crystal	symmetry	case	functional	remark	result
Ca3VO4	No. 121	-	ML-DFT (r2SCAN)	-	hole mass 11.5 m_e
non-crystalline (Al2O3)0.538(HfO2)0.323(BaO)0.138	-	-	ML-r²SCAN+rVV10	a learned potential made the glass	density 4.95 g/cm³
Au2CdTl	No. 225	-	ML-r²SCAN, quasi-harmonic to first order	-	mean linear thermal expansion at 300 K by r2SCAN 27.5 10⁻⁶/K
Hf7ZrO16	No. 2	Al at the Hf position (Al_Hf)	ML-hybrid DFT (HSE06)	further charges may be stable	transition level above valence band (+1/0) 0.61 eV